Surrogate-model predictions

When ScPt(110) on a TaC(100) substrate is calculated with ML-estimated r²SCAN+rVV10, the work of separation is 2.58 J/m².

We ran ML-estimated r²SCAN+rVV10 on Pnma CoB(001) on R-3m Ti5Al2C3(0001) and found that its work of separation is 5.95 J/m².

We ran ML-estimated r²SCAN+rVV10 on InP(110) on a NaLuS2(10-14) substrate and found that its work of separation is 0.6 J/m².

We ran ML-estimated r²SCAN+rVV10 on P3121 IrGe4(0001) on P63mc ZnO(0001)A (remark: this method failed a lab check: work of separation) and found that its work of separation is 2.41 J/m².

We ran ML-estimated r²SCAN+rVV10 on Ru(10-10) on a CaCO3(10-14) substrate (remark: this method failed a lab check: work of separation) and found that its work of separation is 0.95 J/m².

When AlB2-type YSi2(11-20) on a Zr2Se(010) substrate is calculated with ML-estimated r²SCAN+rVV10, the work of separation is 2.27 J/m².

We ran ML-estimated r²SCAN+rVV10 on hexagonal Co(10-10) on a Ca3BN3(110) substrate (remark: this method failed a lab check: work of separation) and found that its work of separation is 1.87 J/m².

When MoN(11-20) on a B6O(01-12) substrate is calculated with ML-estimated r²SCAN+rVV10 (remark: this method failed a lab check: work of separation), the work of separation is 3.91 J/m².

When VIr3(111) on a HfW2(111) substrate is calculated with ML-estimated r²SCAN+rVV10, the work of separation is 5.97 J/m².

We ran ML-estimated r²SCAN+rVV10 on Nb4O5(100) on a TiRu(110) substrate and found that its work of separation is 3.51 J/m².

We ran ML-estimated r²SCAN+rVV10 on Au(111) on a hexagonal CdSe(11-20) substrate (remark: this method failed a lab check: work of separation) and found that its work of separation is 0.79 J/m².

We ran ML-estimated r²SCAN+rVV10 on Ni3S2(21-31) on a WC(11-20) substrate and found that its work of separation is 2.51 J/m².